Machine-learning estimates, not calculations

cubic KHgF3 (100) deposited on rhombohedral LaAlO3 (10-14)
functional: ML-predicted r2SCAN+rVV10
work of separation: 2.47 J/m²

chalcopyrite MgGeP2 (100) deposited on orthorhombic Zn2SnO4 (011) [spinel (111)]
functional: ML-predicted r2SCAN+rVV10
work of separation: 2.58 J/m²

bct In (101) deposited on tetragonal CdSnAs2 (110)
functional: ML-predicted r2SCAN+rVV10
remark: this method failed a lab check: work of separation
work of separation: 0.8 J/m²

L12 ScRh3 (111) deposited on hexagonal close-packed Lu (0001)
functional: ML-predicted r2SCAN+rVV10
work of separation: 4.22 J/m²

MgCu2-type YPt2 (100) deposited on D03 LaMg3 (110)
functional: ML-predicted r2SCAN+rVV10
work of separation: 2.66 J/m²

Pmmn Cu3Ge(100) on R-3m Sb(0001)
functional: ML-predicted r2SCAN+rVV10
work of separation: 0.87 J/m²

hexagonal NbN (10-10) deposited on cubic TaC (100)
functional: ML-predicted r2SCAN+rVV10
work of separation: 1.34 J/m²

P6422 TaSi2(10-10) on I41/amd YSi2(001)
functional: ML-predicted r2SCAN+rVV10
work of separation: 2.81 J/m²

tetragonal Ir3Si (001) deposited on body-centered cubic V (110)
functional: ML-predicted r2SCAN+rVV10
work of separation: 6.64 J/m²

Pm-3m CoAl(110) on Pbam Ru5Si3(100)
functional: ML-predicted r2SCAN+rVV10
work of separation: 4.16 J/m²

cubic CaS (100) deposited on cubic CsF (100)
functional: ML-predicted r2SCAN+rVV10
work of separation: 0.68 J/m²

hexagonal NbSi2 (10-10) deposited on orthorhombic Ru2Si (001)
functional: ML-predicted r2SCAN+rVV10
work of separation: 4.79 J/m²

orthorhombic Nb2B3 (010) deposited on cubic CsBr (110)
functional: ML-predicted r2SCAN+rVV10
remark: this method failed a lab check: work of separation
work of separation: 0.54 J/m²

trigonal MgBr2 (0001) deposited on trirutile MgSb2O6 (001)
functional: ML-predicted r2SCAN+rVV10
work of separation: 0.26 J/m²

tetragonal Ca2ZnN2 (001) deposited on rhombohedral TlBiS2 (01-12)
functional: ML-predicted r2SCAN+rVV10
work of separation: 0.51 J/m²

hexagonal Y5Ge3 (10-10) deposited on face-centered cubic Al (111)
functional: ML-predicted r2SCAN+rVV10
work of separation: 2.23 J/m²